- RhTe on α-Ga2O3(0001): ML-r2SCAN with HSE06 band edges (remark: this method failed a lab check) n-type Schottky barrier height 2.25 eV
- (110)-oriented Hf₂S₅ surface in Pmma, from the bulk band edges: ML-HSE ionization energy 5.96 eV
- Mn₂ZrSr₉N₁₀ in P4/nmm: ML-r²SCAN me* 2.8 m₀
- (111)-oriented InIrHfMg surface in P4mm: ML-r²SCAN workfunction 3.99 eV